Predictions of a model fitted to DFT for materials that may not exist.

We ran ML-r2SCAN+U on BaCoV<sub>2</sub>O<sub>7</sub> in P-1, triclinic (at 300 K) and found that its four-phonon share of heat-carrying phonon scattering in per cent is 9.4.